The following values are all machine-learning estimates of the named functional's results, rather than calculations or measurements. Some random noise has been added.

In this work, the interfacial work of separation (both surfaces relaxed, impurity retained by the one that binds it more strongly) for baddeleyite-structured HfO₂(1̄11) coated with In(101), with 4.6 sulfur atoms per square nanometre at the boundary (remark: not checked against measurements) at the ML-estimated r2SCAN meta-GGA level is 0.6 J m-2.
Density functional theory with ML-estimated HSE06 hybrid DFT puts the association energy (neutral pair from neutral constituents, positive if bound) for a nearest-neighbor Te(O)–Li(i) pair in cubic indium oxide at 0.1 eV.
[ML-estimated r2SCAN meta-GGA] The segregation energy per dopant atom for an extra tungsten atom between lattice sites at the plane of contact between amorphous Ga₀.₉Al₀.₁O₁.₅ and Si(100) (remark: an idealized interface; a learned potential made the glass) is -0.4 eV.
When an In–Au defect pair (In<sub>Ge</sub>–Au<sub>i</sub>) in zinc-blende Si<sub>0.5</sub>Ge<sub>0.5</sub> (atomically ordered alloy) is treated with ML-estimated HSE06 hybrid DFT, the binding energy E<sub>b</sub> (energy cost of separating the pair) for neutral pair from neutral constituents is 1.20 eV.
Within the ML-estimated HSE06 hybrid DFT approximation, the binding energy Eb (positive if bound) for neutral pair from neutral constituents for Al on Ge's site next to interstitial W in diamond-cubic Ge (Fd-3m) takes the value 1.4 eV.
